Estimates, from a fitted model

For each compound: ML-estimated Vickers hardness H_V [HV]; ML-estimated atomic volume Ω [Å³ per atom]
Ce0.8Gd0.2: 38, 34
MgMn2Pt2: 440, 15.8
K4Si5S12: 130, 26
Yb3Ti7: 190, 22
ZrNbTaTiScC5: 2700, 11.7
Rb5H7(Te2O9)2 (P-1): 210, 14.1
Cs2SiS3: 120, 33
AlGeW (Cmcm): 744, 15.1